Estimated by a model fitted to DFT

When orthorhombic OsP2(010) with a rhombohedral NaNO3(0001) overlayer is calculated with estimated r²SCAN+rVV10, the work of separation W_sep is 1.3 J/m^2.
We ran estimated r²SCAN+rVV10 on cubic Ge(100) with an orthorhombic Ag2SO4(011) overlayer and found that its work of separation W_sep is 1.1 J/m^2.
We ran estimated r²SCAN+rVV10 on cubic MgS(100) with a cubic Cs2SnCl6(111) overlayer and found that its work of separation W_sep is 0.2 J/m^2.
When rhombohedral KErTe2(0001) with a pyrite-type PdAs2(111) overlayer is calculated with estimated r²SCAN+rVV10 (remark: this method failed a lab check: work of separation), the work of separation W_sep is 0.5 J/m^2.
We ran estimated r²SCAN+rVV10 on Cmcm YGe3(001) on Fm-3m Ac(100) and found that its work of separation W_sep is 2.2 J/m^2.
When face-centered cubic Ag(100) with a B2 TbZn(111) overlayer is calculated with estimated r²SCAN+rVV10, the work of separation W_sep is 2.3 J/m^2.
When tetragonal BiOCl(001) with an orthorhombic SrZnO2(001) overlayer is calculated with estimated r²SCAN+rVV10, the work of separation W_sep is 0.5 J/m^2.
We ran estimated r²SCAN+rVV10 on Li(110) in contact with Zr-terminated aluminium diboride-structured ZrB2(0001) (remark: this method has passed no lab check, and failed one on pairs that react) and found that its work of separation W_sep is 2.1 J/m^2.